Crystal, Method, Interface energy [J/m^2]
gallium phosphide (100) covered by platinum ditelluride, ML-r²SCAN, 0.7
β-Ga2O3(-201) covered by PdGa5, ML-r²SCAN, 0.8
β-Ga2O3(010) covered by hafnium disilicide, ML-r²SCAN, -0.5
Fe on AlGaN2(10-10), ML-r²SCAN, 4.2
aluminum nitride (0001) covered by Nb2Se, ML-r²SCAN, 1.8
gallium nitride (10-10) covered by niobium diboride, ML-r²SCAN, 1.6
c-BN(001) covered by HfMo2, ML-r²SCAN, 3.3
Cd2SeTe(110) covered by terbium, ML-r²SCAN, -2.8
"silicon(100) covered by MgPd, with interfacial W", ML-r²SCAN, 0.8
germanium(100) covered by Ir2Si, ML-r²SCAN, 0.7
ErGa2 on AlP(001), ML-r²SCAN, 0.4
gallium antimonide (110) covered by ErZn12, ML-r²SCAN, 0.7
Lu5Si3 on Cd2SeTe(001), ML-r²SCAN, -0.9
gallium nitride (0001) covered by Mo3Ga, ML-r²SCAN, 2.0
indium phosphide (100) covered by ZrOs, ML-r²SCAN, 0.2
InGaP2(001) covered by Pd5In3, ML-r²SCAN, 0.7
Yb3Ge5 on H-terminated diamond(111), ML-r²SCAN, 0.2
TiPdGe on Si(110), ML-r²SCAN, 0.5
gallium arsenide (100) covered by Hf3Rh5, ML-r²SCAN, 0.9
zinc sulfide (001) covered by Ti5Sn3, ML-r²SCAN, -0.1
germanium(111) covered by Pd5B2, ML-r²SCAN, 0.1
zinc telluride (110) covered by PtSn4, ML-r²SCAN, 0.6
Lu on N-terminated diamond(001), ML-r²SCAN, -0.2
ErAu2 on AlGaAs2(001), ML-r²SCAN, 0.4